Surrogate-model predictions

C incorporated on the Ga sublattice adjacent to Ag incorporated on the Ga sublattice in GaN was studied in ML-HSE06, where its E_bind (> 0 is attractive) for neutral pair from neutral constituents equals 3.73 eV.
Within surrogate HSE06, an O vacancy adjacent to Hf incorporated on the Sn sublattice in rutile SnO2 in P4_2/mnm is found to have an E_bind (> 0 is attractive) for (Hf_Sn–V_O)^{•} formed from Hf_Sn^{×} + V_O^{•} of -0.07 eV.
Within surrogate HSE06, interstitial C next to interstitial F in monoclinic HfO2 in P21/c is found to have an E_bind (> 0 is attractive) for neutral pair from neutral constituents of 2.82 eV.
Within estimated HSE06, Y on Zn's site next to interstitial Fe in InGaZnO4 in P2/m (an ordered alloy) is found to have an E_bind (> 0 is attractive) for neutral pair from neutral constituents of 0.17 eV.
Within estimated HSE06, a Ni interstitial defect adjacent to Zn incorporated on the In sublattice in c-In2O3 is found to have an E_bind (> 0 is attractive) for neutral pair from neutral constituents of 2.67 eV.
Within ML-HSE06, O incorporated on the P sublattice adjacent to Li incorporated on the In sublattice in InP is found to have an E_bind (> 0 is attractive) for (Li_In–O_P)^{×} formed from Li_In′ + O_P^{•} of 1.17 eV.
Within estimated HSE06, a Cu interstitial defect adjacent to Zn incorporated on the Sc sublattice in cubic Sc2O3 is found to have an E_bind (> 0 is attractive) for (Zn_Sc–Cu_i)^{•} formed from Zn_Sc′ + Cu_i^{••} of 1.31 eV.
C on Zr's site next to interstitial Li in monoclinic ZrO2 in P21/c was studied in ML-estimated HSE06, where its E_bind (> 0 is attractive) for (C_Zr–Li_i)^{•} formed from C_Zr^{×} + Li_i^{•} equals 1.19 eV.
Si incorporated on the Cd sublattice adjacent to O incorporated on the Te sublattice in CdTe was studied in ML-predicted HSE06, where its E_bind (> 0 is attractive) for (O_Te–Si_Cd)^{••} formed from O_Te^{×} + Si_Cd^{••} equals 0.24 eV.
Within estimated HSE06, a Ni interstitial defect adjacent to a Ga vacancy in β-Ga2O3 in C2/m is found to have an E_bind (> 0 is attractive) for neutral pair from neutral constituents of 6.32 eV.
Within ML-predicted HSE06, a vacancy of O next to interstitial K in rhombohedral LaAlO3 in R-3c is found to have an E_bind (> 0 is attractive) for neutral pair from neutral constituents of 0.6 eV.
A Fe interstitial defect adjacent to Na incorporated on the Ti sublattice in tetragonal SrTiO3 was studied in ML-HSE06, where its E_bind (> 0 is attractive) for (Na_Ti–Fe_i)^{••} formed from Na_Ti′ + Fe_i^{•••} equals 0.6 eV.
A N interstitial defect adjacent to a substitutional P dopant in cubic diamond (C) was studied in ML-estimated HSE06, where its E_bind (> 0 is attractive) for neutral pair from neutral constituents equals 3.33 eV.
Within ML-predicted HSE06, a vacancy of O next to interstitial Mn in alpha-Al2O3 in R-3c is found to have an E_bind (> 0 is attractive) for neutral pair from neutral constituents of 1.52 eV.
A Zr antisite on the O site adjacent to S incorporated on the O sublattice in HfZrO4 in Pc (modeled as an ordered alloy) was studied in ML-predicted HSE06, where its E_bind (> 0 is attractive) for (S_O–Zr_O)^{•} formed from S_O^{×} + Zr_O^{•} equals 1.02 eV.
A Cl interstitial defect adjacent to a Ga vacancy in GaSb was studied in ML-predicted HSE06, where its E_bind (> 0 is attractive) for (V_Ga–Cl_i)^{×} formed from V_Ga′ + Cl_i^{•} equals 1.17 eV.
Within surrogate HSE06, S incorporated on the O sublattice adjacent to N incorporated on the O sublattice in α-quartz GeO2 in P3_121 is found to have an E_bind (> 0 is attractive) for (N_O–S_O)^{•••} formed from N_O^{•} + S_O^{••} of 1.27 eV.
Within estimated HSE06, a K interstitial defect adjacent to F incorporated on the O sublattice in alpha-quartz SiO2 is found to have an E_bind (> 0 is attractive) for neutral pair from neutral constituents of 4.34 eV.
Within estimated HSE06, As on Si's site next to Pt on Ge's site in zinc-blende SiGe in F-43m (an ordered alloy) is found to have an E_bind (> 0 is attractive) for (As_Si–Pt_Ge)^{•} formed from As_Si^{•} + Pt_Ge^{×} of 0.42 eV.
Ge on C's site next to S on Si's site in 4H-SiC in P63mc was studied in estimated HSE06, where its E_bind (> 0 is attractive) for (Ge_C–S_Si)^{••} formed from Ge_C^{×} + S_Si^{••} equals 0.72 eV.
Within surrogate HSE06, Zr incorporated on the Al sublattice adjacent to Zn incorporated on the Al sublattice in AlN is found to have an E_bind (> 0 is attractive) for neutral pair from neutral constituents of 4.36 eV.
Within surrogate HSE06, S incorporated on the O sublattice adjacent to N incorporated on the O sublattice in Cu2O in Pn-3m is found to have an E_bind (> 0 is attractive) for EF at the CBM of 0 eV.
Within estimated HSE06, Re incorporated on the B sublattice adjacent to Be incorporated on the B sublattice in h-BN in P6_3/mmc is found to have an E_bind (> 0 is attractive) for (Be_B–Re_B)^{×} formed from Be_B′ + Re_B^{•} of 1.31 eV.
Within ML-predicted HSE06, B on Si's site next to Na on Hf's site in HfSiO4 in I41/amd is found to have an E_bind (> 0 is attractive) for (B_Si–Na_Hf)^{×} formed from B_Si^{×} + Na_Hf^{×} of 1.32 eV.